Machine-learning estimates, not calculations

ML-estimated HSE predicts that a nearest-neighbor Cl$_{i}$–In$_{Ga}$ pair in beta-Ga$_{2}$O$_{3}$ has a binding energy (positive if they attract) (between neutral defects) of 0.13 eV. surrogate HSE gives Zr on Hf's site next to interstitial Mn in HfO2 (space group Pca21) a binding energy (positive if they attract) (Fermi level at the host's own trapped hole's level) of -0.51 eV.